Machine-learning estimates, not calculations

At the ML-estimated HSE06 level, a complex of the Na-on-Al substitution and Mo occupying one Al site at nearest-neighbour separation in α-Al2O3 shows an energy gain upon Mo_Al(0) + Na_Al(-2) → Mo_Al–Na_Al(-2) of 0.25 eV.
At the ML-estimated HSE06 level, the interstitial Ni atom with charge +2 in SiC (3C) shows a migration barrier of 2.81 eV.
According to surrogate HSE06, the Na_Hf-Y_Hf pair in monoclinic HfO2 has an equilibrium binding energy at the conduction band's bottom of -0.56 eV.